Output of a DFT surrogate for possibly hypothetical materials (not simulated directly)

Ni3Sn4 (100)/In4Sn3O12 (001) | ML-r²SCAN+rVV10 with HSE06 band edges (remark: this method failed a lab check) | Schottky barrier Φn -0.29 eV
Li3BiSe3(11-1) surface (C2/c) | ML-r²SCAN | ionization potential (IP) 5.19 eV